Q: What does ML-HSE06 + SOC give for the In$_{0.125}$Ga$_{0.875}$As$_{0.8125}$Sb$_{0.1875}$/GaAs$_{0.625}$Sb$_{0.375}$ interface, pseudomorphic on InAs(110) (remark: this method failed a lab check)?
A: The electron barrier from the first layer into the second is 0.17 eV.

Q: What does ML-HSE06 + SOC give for the In$_{0.4375}$Ga$_{0.5625}$As$_{0.5625}$P$_{0.4375}$/Al$_{0.5}$Ga$_{0.5}$As$_{0.6875}$P$_{0.3125}$ interface, pseudomorphic on GaAs(001) (remark: this method failed a lab check)?
A: The electron barrier from the first layer into the second is 0.32 eV.

Q: What does ML-HSE06 + SOC give for the GaAs$_{0.875}$P$_{0.125}$/AlAs$_{0.125}$P$_{0.875}$ interface, pseudomorphic on GaAs(001) (remark: this method failed a lab check)?
A: The electron barrier from the first layer into the second is -0.36 eV.

Task: estimate the ML-HSE06 + SOC result for InP0.8125Sb0.1875/Hg0.4375Cd0.5625S on InP(110) (remark: this method failed a lab check).
Answer: electron barrier from the first layer into the second -0.57 eV

Task: estimate the ML-HSE06 + SOC result for Si0.8125Ge0.1875/Si0.84375Ge0.15625 on Si(001) (remark: this method failed a lab check).
Answer: electron barrier from the first layer into the second -0.01 eV

Task: estimate the ML-HSE06 + SOC result for the In$_{0.75}$Ga$_{0.25}$As$_{0.5625}$P$_{0.4375}$/GaAs$_{0.5625}$Sb$_{0.4375}$ interface, pseudomorphic on GaAs(110) (remark: this method failed a lab check).
Answer: electron barrier from the first layer into the second 0.35 eV

Task: estimate the ML-HSE06 + SOC result for the Al$_{0.125}$Ga$_{0.875}$As/Al$_{0.125}$Ga$_{0.875}$As$_{0.5}$P$_{0.5}$ interface, pseudomorphic on GaAs(001) (remark: this method failed a lab check).
Answer: electron barrier from the first layer into the second 0.18 eV

Q: What does ML-HSE06 + SOC give for the MgS/Al$_{0.4375}$Ga$_{0.5625}$As$_{0.125}$Sb$_{0.875}$ interface, pseudomorphic on InP(001) (remark: this method failed a lab check)?
A: The electron barrier from the first layer into the second is -0.08 eV.

Q: What does ML-HSE06 + SOC give for ZnTe/AlP on InAs0.5P0.5(001) (remark: this method failed a lab check)?
A: The electron barrier from the first layer into the second is -1.05 eV.

Task: estimate the ML-HSE06 + SOC result for the Zn$_{0.75}$Cd$_{0.25}$Se$_{0.25}$Te$_{0.75}$/In$_{0.375}$Al$_{0.625}$As$_{0.6875}$Sb$_{0.3125}$ interface, pseudomorphic on GaSb(001) (remark: this method failed a lab check).
Answer: electron barrier from the first layer into the second -0.18 eV

Task: estimate the ML-HSE06 + SOC result for the Si$_{0.21875}$Ge$_{0.78125}$/Si$_{0.84375}$Ge$_{0.15625}$ interface, pseudomorphic on Si$_{0.25}$Ge$_{0.75}$(001) (remark: this method failed a lab check).
Answer: electron barrier from the first layer into the second -0.60 eV

Task: estimate the ML-HSE06 + SOC result for the In$_{0.125}$Ga$_{0.875}$As$_{0.125}$Sb$_{0.875}$/GaP$_{0.0625}$Sb$_{0.9375}$ interface, pseudomorphic on GaAs(001) (remark: this method failed a lab check).
Answer: electron barrier from the first layer into the second 0.09 eV

Task: estimate the ML-HSE06 + SOC result for the In$_{0.6875}$Ga$_{0.3125}$P/Al$_{0.5}$Ga$_{0.5}$As interface, pseudomorphic on Ge(110) (remark: this method failed a lab check).
Answer: electron barrier from the first layer into the second 0.34 eV

Task: estimate the ML-HSE06 + SOC result for In0.1875Al0.125Ga0.6875N/In0.0625Ga0.9375N on GaN(0001) (remark: this method failed a lab check).
Answer: electron barrier from the first layer into the second 0.20 eV

Q: What does ML-HSE06 + SOC give for the In$_{0.5625}$Ga$_{0.4375}$As$_{0.875}$Sb$_{0.125}$/In$_{0.25}$Al$_{0.5625}$Ga$_{0.1875}$As interface, pseudomorphic on AlP(001) (remark: this method failed a lab check)?
A: The electron barrier from the first layer into the second is 0.42 eV.

Task: estimate the ML-HSE06 + SOC result for the In$_{0.125}$Al$_{0.0625}$Ga$_{0.8125}$Sb/In$_{0.375}$Ga$_{0.625}$As$_{0.8125}$Sb$_{0.1875}$ interface, pseudomorphic on CdTe(001) (remark: this method failed a lab check).
Answer: electron barrier from the first layer into the second -0.66 eV

Q: What does ML-HSE06 + SOC give for the AlAs$_{0.4375}$Sb$_{0.5625}$/Al$_{0.6875}$Ga$_{0.3125}$As$_{0.625}$Sb$_{0.375}$ interface, pseudomorphic on GaSb(001) (remark: this method failed a lab check)?
A: The electron barrier from the first layer into the second is -0.07 eV.

Task: estimate the ML-HSE06 + SOC result for the Al$_{0.75}$Ga$_{0.25}$N/In$_{0.25}$Al$_{0.75}$N interface, pseudomorphic on AlN(0001) (remark: this method failed a lab check).
Answer: electron barrier from the first layer into the second -1.03 eV

Q: What does ML-HSE06 + SOC give for the InP/AlAs$_{0.125}$Sb$_{0.875}$ interface, pseudomorphic on GaSb(001) (remark: this method failed a lab check)?
A: The electron barrier from the first layer into the second is 0.93 eV.

Q: What does ML-HSE06 + SOC give for the In$_{0.9375}$Ga$_{0.0625}$As/In$_{0.375}$Ga$_{0.625}$As$_{0.8125}$Sb$_{0.1875}$ interface, pseudomorphic on In$_{0.75}$Ga$_{0.25}$P(001) (remark: this method failed a lab check)?
A: The electron barrier from the first layer into the second is 0.29 eV.

Task: estimate the ML-HSE06 + SOC result for the Hg$_{0.6875}$Zn$_{0.3125}$Se$_{0.125}$Te$_{0.875}$/Cd$_{0.125}$Mg$_{0.875}$Te interface, pseudomorphic on CdTe(001) (remark: this method failed a lab check).
Answer: electron barrier from the first layer into the second 1.65 eV

Task: estimate the ML-HSE06 + SOC result for the Mg$_{0.125}$Zn$_{0.875}$O/In$_{0.375}$Al$_{0.5}$Ga$_{0.125}$N interface, pseudomorphic on AlN(0001) (remark: this method failed a lab check).
Answer: electron barrier from the first layer into the second -0.36 eV

Task: estimate the ML-HSE06 + SOC result for the InP/Al$_{0.625}$Ga$_{0.375}$As$_{0.4375}$Sb$_{0.5625}$ interface, pseudomorphic on InP(001) (remark: this method failed a lab check).
Answer: electron barrier from the first layer into the second 0.75 eV

Q: What does ML-HSE06 + SOC give for the Al$_{0.125}$Ga$_{0.875}$N/In$_{0.3125}$Ga$_{0.6875}$N interface, pseudomorphic on In$_{0.25}$Ga$_{0.75}$N(0001) (remark: this method failed a lab check)?
A: The electron barrier from the first layer into the second is -0.81 eV.

Q: What does ML-HSE06 + SOC give for InAs0.125P0.875/Hg0.125Zn0.875S0.4375Te0.5625 on CdS0.5625Te0.4375(110) (remark: this method failed a lab check)?
A: The electron barrier from the first layer into the second is 0.40 eV.

Task: estimate the ML-HSE06 + SOC result for InP0.75Sb0.25/In0.25Ga0.75As on Hg0.4375Mg0.5625Se(110) (remark: this method failed a lab check).
Answer: electron barrier from the first layer into the second -0.36 eV

Task: estimate the ML-HSE06 + SOC result for the Si$_{0.15625}$Ge$_{0.84375}$/Si interface, pseudomorphic on Si$_{0.5}$Ge$_{0.5}$(001) (remark: this method failed a lab check).
Answer: electron barrier from the first layer into the second -0.63 eV

Q: What does ML-HSE06 + SOC give for the In$_{0.25}$Ga$_{0.75}$As$_{0.25}$Sb$_{0.75}$/In$_{0.625}$Al$_{0.375}$As interface, pseudomorphic on In$_{0.3125}$Al$_{0.6875}$P(001) (remark: this method failed a lab check)?
A: The electron barrier from the first layer into the second is -0.02 eV.

Task: estimate the ML-HSE06 + SOC result for In0.5Ga0.5As0.25P0.75/In0.125Ga0.875P on In0.325Ga0.675As(110) (remark: this method failed a lab check).
Answer: electron barrier from the first layer into the second 0.07 eV

Task: estimate the ML-HSE06 + SOC result for the Si/CdS interface, pseudomorphic on GaAs(001) (remark: this method failed a lab check).
Answer: electron barrier from the first layer into the second -0.10 eV

Q: What does ML-HSE06 + SOC give for the Si$_{0.375}$Ge$_{0.625}$/Si$_{0.0625}$Ge$_{0.9375}$ interface, pseudomorphic on Si$_{0.5}$Ge$_{0.5}$(001) (remark: this method failed a lab check)?
A: The electron barrier from the first layer into the second is 0.13 eV.

Q: What does ML-HSE06 + SOC give for the Hg$_{0.0625}$Cd$_{0.125}$Mg$_{0.8125}$S$_{0.3125}$Te$_{0.6875}$/Zn$_{0.3125}$Mg$_{0.6875}$Te interface, pseudomorphic on Zn$_{0.3125}$Mg$_{0.6875}$Te(001) (remark: this method failed a lab check)?
A: The electron barrier from the first layer into the second is 0.55 eV.